Within ML-hybrid DFT (HSE06), Rb$_{5}$TcHClF$_{10}$ (P$\bar{3}$, trigonal) is found to have a predicted electronic band gap of 2.51 eV.

ZnInAlSiN$_{4}$ (Pc, monoclinic) was studied in ML-G0W0 with spin-orbit coupling, where its predicted electronic band gap equals 3.86 eV.

TiVSc$_{2}$Sn$_{2}$ (I$\bar{4}$2d, tetragonal) was studied in ML-GW (G₀W₀@HSE06), where its predicted electronic band gap equals 0.44 eV.

Within ML-hybrid DFT (HSE06), BiSeAt (P3m1) is found to have a predicted electronic band gap of 1.36 eV.

Co2MnSe6 (C2/m) was studied in ML-hybrid DFT (HSE06), where its predicted electronic band gap equals 0.00 eV.

Within ML-hybrid DFT (HSE06), C$_{3}$H$_{7}$N$_{9}$O (P2$_{1}$/c, monoclinic) is found to have a predicted electronic band gap of 4.68 eV.

NaPaTe$_{3}$ (Pm$\bar{3}$m, cubic) was studied in ML-HSEsol, where its predicted electronic band gap equals 0.72 eV.

CaRuO$_{4}$Ir (C2/m, monoclinic) was studied in ML-hybrid DFT (HSE06), where its predicted electronic band gap equals 0.42 eV.

NaGaSb2 (P21/c) was studied in ML-hybrid DFT (HSE06), where its predicted electronic band gap equals 0.93 eV.

Within ML-hybrid DFT (HSE06), Ni15Ge2O19 (P-31m) is found to have a predicted electronic band gap of 4.28 eV.

Within ML-hybrid DFT (HSE06), Ni$_{4}$SnF$_{7}$ (P1, triclinic) is found to have a predicted electronic band gap of 2.48 eV.

Within ML-hybrid DFT (HSE06), Th3OsH4O4 (P4/mmm) is found to have a predicted electronic band gap of 0.00 eV.

Lu3AsSe3 (I4132) was studied in ML-G0W0 with spin-orbit coupling, where its predicted electronic band gap equals 1.36 eV.

Pb3TeSe2 (P-3m1) was studied in ML-hybrid DFT (HSE06), where its predicted electronic band gap equals 0.75 eV.

Rb$_{2}$Cd$_{2}$AsI$_{3}$ (P$\bar{4}$m2, tetragonal) was studied in ML-hybrid DFT (HSE06), where its predicted electronic band gap equals 1.89 eV.

Tl$_{3}$YPu$_{2}$As$_{6}$ (C2/m, monoclinic) was studied in ML-hybrid DFT (HSE06), where its predicted electronic band gap equals 0.00 eV.

Within ML-hybrid DFT (HSE06), Zr$_{8}$Ga$_{3}$Bi$_{4}$AsRh$_{8}$ (Cmc2$_{1}$, orthorhombic) is found to have a predicted electronic band gap of 0.33 eV.

FSe$_{2}$ (Cmc2$_{1}$, orthorhombic) was studied in ML-hybrid DFT (HSE06), where its predicted electronic band gap equals 1.72 eV.

Within an ML model of an optimally tuned hybrid with spin-orbit coupling, KTl$_{3}$V$_{2}$Br$_{10}$F$_{6}$ (P2$_{1}$/c, monoclinic) is found to have a predicted electronic band gap of 2.58 eV.

KGaS$_{2}$ (I2$_{1}$3, cubic) was studied in ML-hybrid DFT (HSE06), where its predicted electronic band gap equals 3.98 eV.

Within ML-hybrid DFT (HSE06), Hg2As3Cl (C2/c) is found to have a predicted electronic band gap of 1.55 eV.

Within ML-HSEsol, Ca$_{2}$ZnZrS$_{5}$ (Cmc2$_{1}$, orthorhombic) is found to have a predicted electronic band gap of 1.76 eV.

Within ML-hybrid DFT (HSE06), BaSc3InON (P4/nmm) is found to have a predicted electronic band gap of 0.00 eV.

Within ML-hybrid DFT (HSE06), NaAlSeS (Cc, monoclinic) is found to have a predicted electronic band gap of 4.07 eV.

Sr$_{3}$Ca$_{5}$Mn$_{8}$O$_{23}$ (Pm, monoclinic) was studied in ML-hybrid DFT (HSE06), where its predicted electronic band gap equals 0.00 eV.

Zn$_{4}$H$_{2}$SeI$_{4}$ (I$\bar{4}$, tetragonal) was studied in ML-hybrid DFT (HSE06), where its predicted electronic band gap equals 3.72 eV.

BaFe(CO$_{3}$)$_{2}$ (P$\bar{1}$, triclinic) was studied in ML-hybrid DFT (HSE06), where its predicted electronic band gap equals 4.01 eV.

Sc(IO$_{3}$)$_{3}$·2H$_{2}$O (P$\bar{1}$, triclinic) was studied in ML-hybrid DFT (HSE06), where its predicted electronic band gap equals 5.12 eV.

Sr$_{3}$Ag$_{3}$Bi$_{4}$ (I$\bar{4}$3d, cubic) was studied in ML-hybrid DFT (HSE06), where its predicted electronic band gap equals 0.00 eV.

CaCdTe2 (P-421m) was studied in ML-hybrid DFT (HSE06), where its predicted electronic band gap equals 1.89 eV.

Li4RaSb2 (R-3m) was studied in ML-hybrid DFT (HSE06), where its predicted electronic band gap equals 1.10 eV.

Within ML-hybrid DFT (HSE06), AgTl$_{3}$Ce$_{2}$Se$_{6}$ (C2/m, monoclinic) is found to have a predicted electronic band gap of 0.97 eV.